# A fitted model's guesses for known or invented materials

crystal  space group  functional  highest zone-center longitudinal optical phonon frequency [cm⁻¹]
ScMoSbO6  C2/c  ML-r2SCAN+U  767
Sr₂ZnSe₂F₂  P4̄m2  ML-r2SCAN  377